Surrogate-model predictions

film of Sr(0001) (P63/mmc) on LaSeF(0001) (P63/mmc) / ML-estimated r²SCAN+rVV10 (remark: this method failed a lab check: work of separation) / W_sep: 1.18 J/m^2
Al(111) on Sc-ended ScB2(0001) (aluminium diboride structure) / ML-estimated r²SCAN+rVV10 (remark: this method has passed no lab check, and failed one on pairs that react) / W_sep: 2.75 J/m^2
film of TaC(100) (Fm-3m) on Zr2Se(100) (Pnnm) / ML-estimated r²SCAN+rVV10 / W_sep: 1.4 J/m^2
film of ThRh3(110) (Pm-3m) on LaRh(111) (Cmcm) / ML-estimated r²SCAN+rVV10 / W_sep: 3.24 J/m^2
R-3m Sr2NBr(10-14) on Pnnm InS(010) / ML-estimated r²SCAN+rVV10 / W_sep: 1.08 J/m^2
I4/mmm TiAl3(112) on P63/mmc AlTi4N3(0001) / ML-estimated r²SCAN+rVV10 / W_sep: 4.11 J/m^2
film of ZnGeAs2(110) (I-42d) on RuGa2(001) (Fddd) / ML-estimated r²SCAN+rVV10 / W_sep: 1.69 J/m^2
film of NdCd(111) (Pm-3m) on B13C2(0001) (R-3m) / ML-estimated r²SCAN+rVV10 / W_sep: 3.89 J/m^2
film of AgScO2(01-12) (R-3m) on In2Ge2O7(010) (C2/m) / ML-estimated r²SCAN+rVV10 / W_sep: 1.35 J/m^2
P4/mmm FePt(001) on Pm-3m PrCd(111) / ML-estimated r²SCAN+rVV10 / W_sep: 3.79 J/m^2
P6/mmm ScB2(11-20) on Fd-3m LaRu2(100) / ML-estimated r²SCAN+rVV10 / W_sep: 4.22 J/m^2
Pm-3m Pd3Sn(100) on P4/nmm BiOBr(001) / ML-estimated r²SCAN+rVV10 (remark: this method failed a lab check: work of separation) / W_sep: 0.81 J/m^2
film of NdHg(111) (Pm-3m) on LaMg2(111) (Fd-3m) / ML-estimated r²SCAN+rVV10 / W_sep: 1.82 J/m^2
Pnma ZrPtGe(001) on C2/m As2Te3(100) / ML-estimated r²SCAN+rVV10 (remark: this method failed a lab check: work of separation) / W_sep: 1.08 J/m^2
film of RuGa2(010) (Fddd) on Zn2V2O7(110) (C2/m) / ML-estimated r²SCAN+rVV10 / W_sep: 1.04 J/m^2
film of Ti3O(0001) (P-31c) on K3Sb(0001) (P63/mmc) / ML-estimated r²SCAN+rVV10 (remark: this method failed a lab check: work of separation) / W_sep: 0.59 J/m^2
film of AlP(110) (F-43m) on SnO(001) (P4/nmm) / ML-estimated r²SCAN+rVV10 / W_sep: 0.54 J/m^2
film of SrF2(110) (Fm-3m) on Au2O3(010) (Fdd2) / ML-estimated r²SCAN+rVV10 / W_sep: 1.02 J/m^2
film of Nb2C(100) (Pnma) on MgSiN2(100) (Pna21) / ML-estimated r²SCAN+rVV10 (remark: this method failed a lab check: work of separation) / W_sep: 3.2 J/m^2
C-terminated Ti3AlC(001) (antiperovskite structure)/Al(111) interface / ML-estimated r²SCAN+rVV10 (remark: this method has passed no lab check, and failed one on pairs that react) / W_sep: 2.69 J/m^2
RhSi(001) (FeSi structure)/Al(001) interface / ML-estimated r²SCAN+rVV10 (remark: this method has passed no lab check, and failed one on pairs that react) / W_sep: 2.58 J/m^2
film of BaNbO3(110) (Pm-3m) on BaAg2(011) (Imma) / ML-estimated r²SCAN+rVV10 / W_sep: 1.15 J/m^2
film of Pd(110) (Fm-3m) on ZrGe(001) (Pnma) / ML-estimated r²SCAN+rVV10 / W_sep: 3.66 J/m^2
Pm-3m NbIr3(100) on P63mc BeO(0001)B / ML-estimated r²SCAN+rVV10 (remark: this method failed a lab check: work of separation) / W_sep: 1.5 J/m^2
film of Pt3Si(11-1) (C2/m) on LaRh2(111) (Fd-3m) / ML-estimated r²SCAN+rVV10 / W_sep: 3.43 J/m^2
film of Rh(111) (Fm-3m) on Y5Si3(0001) (P63/mcm) / ML-estimated r²SCAN+rVV10 / W_sep: 4.29 J/m^2
film of VB(111) (Cmcm) on LaVO4(010) (P21/c) / ML-estimated r²SCAN+rVV10 (remark: this method failed a lab check: work of separation) / W_sep: 1.16 J/m^2
film of SrMg(100) (Pm-3m) on FePt(101) (P4/mmm) / ML-estimated r²SCAN+rVV10 / W_sep: 2.72 J/m^2
film of BaAg2(011) (Imma) on Be(0001) (P63/mmc) / ML-estimated r²SCAN+rVV10 / W_sep: 1.7 J/m^2
film of HfMo2(110) (Fd-3m) on HfSi(110) (Pnma) / ML-estimated r²SCAN+rVV10 / W_sep: 4.61 J/m^2
film of Fe2B(101) (I4/mcm) on MoP2(010) (Cmc21) / ML-estimated r²SCAN+rVV10 / W_sep: 3.1 J/m^2
film of VN(100) (Fm-3m) on NiB(010) (Cmcm) / ML-estimated r²SCAN+rVV10 / W_sep: 2.68 J/m^2